amorphous 90.7SiO2–6.6B2O3–2.7Al2O3 (mol%) by ML-r2SCAN+rVV10 (remark: a learned potential made the glass) -> formation energy per atom -2.9 eV atom⁻¹
amorphous Mg56Ti44 by ML-DFT-r2SCAN (remark: a learned potential made the glass) -> formation energy per atom 0.2 eV atom⁻¹